Estimates for ideal, clean interfaces

Task: estimate the ML-estimated r²SCAN+rVV10 result for an orthorhombic TiSi(210)/rhombohedral MgCN2(01-12) junction (remark: this method failed a lab check: work of separation).
Answer: work per unit area to separate the interface into two free surfaces 0.5 J/m^2

Q: What does ML-estimated r²SCAN+rVV10 give for a cubic VTc(100)/orthorhombic Cu3Sn(021) junction?
A: The work per unit area to separate the interface into two free surfaces is 3.55 J/m^2.

Task: estimate the ML-estimated r²SCAN+rVV10 result for a cubic LaH2(111)/monoclinic Ta6S(001) junction.
Answer: work per unit area to separate the interface into two free surfaces 2.1 J/m^2

Task: estimate the ML-estimated r²SCAN+rVV10 result for a tetragonal Cr5B3(101)/cubic CuAu3(110) junction.
Answer: work per unit area to separate the interface into two free surfaces 3.46 J/m^2

Task: estimate the ML-estimated r²SCAN+rVV10 result for Pm-3n Nb3Ge(111) on P4/mmm MnPd(110).
Answer: work per unit area to separate the interface into two free surfaces 3.31 J/m^2

Task: estimate the ML-estimated r²SCAN+rVV10 result for a tetragonal YSi2(101)/triclinic CaGe2O5(10-1) junction (remark: this method failed a lab check: work of separation).
Answer: work per unit area to separate the interface into two free surfaces 1.79 J/m^2

Q: What does ML-estimated r²SCAN+rVV10 give for a hexagonal WN(0001)/cubic K2Te(110) junction (remark: this method failed a lab check: work of separation)?
A: The work per unit area to separate the interface into two free surfaces is 1.32 J/m^2.

Q: What does ML-estimated r²SCAN+rVV10 give for a tetragonal TaRu(101)/trigonal CdAs2O6(10-11) junction (remark: this method failed a lab check: work of separation)?
A: The work per unit area to separate the interface into two free surfaces is 3.37 J/m^2.

Q: What does ML-estimated r²SCAN+rVV10 give for a tetragonal Ti5Se4(110)/cubic HoTl(111) junction?
A: The work per unit area to separate the interface into two free surfaces is 1.37 J/m^2.

Task: estimate the ML-estimated r²SCAN+rVV10 result for a cubic ZrN(100)/hexagonal Re(10-11) junction.
Answer: work per unit area to separate the interface into two free surfaces 3.25 J/m^2

Q: What does ML-estimated r²SCAN+rVV10 give for P6/mmm YSi2(11-20) on I222 Ag2BaSnS4(010) (remark: this method failed a lab check: work of separation)?
A: The work per unit area to separate the interface into two free surfaces is 0.63 J/m^2.

Q: What does ML-estimated r²SCAN+rVV10 give for Nb(110) bonded to RuO2(110) (remark: this method has passed no lab check, and failed one on pairs that react)?
A: The reversible work per unit area to separate the interface into two free surfaces is 4.5 J/m^2.

Task: estimate the ML-estimated r²SCAN+rVV10 result for a tetragonal Ca2ZnN2(001)/orthorhombic PdS2(001) junction.
Answer: work per unit area to separate the interface into two free surfaces 0.72 J/m^2

Q: What does ML-estimated r²SCAN+rVV10 give for a hexagonal MoTe2(0001)/tetragonal InGaAs2(001) [zincblende (100)] junction?
A: The work per unit area to separate the interface into two free surfaces is 0.31 J/m^2.

Q: What does ML-estimated r²SCAN+rVV10 give for a rhombohedral Ni3C(01-12)/hexagonal TaSi2(10-11) junction?
A: The work per unit area to separate the interface into two free surfaces is 4.39 J/m^2.

Task: estimate the ML-estimated r²SCAN+rVV10 result for I-42m Cu2CdSnS4(001) on P42/nmc ZrO2(001).
Answer: work per unit area to separate the interface into two free surfaces 0.38 J/m^2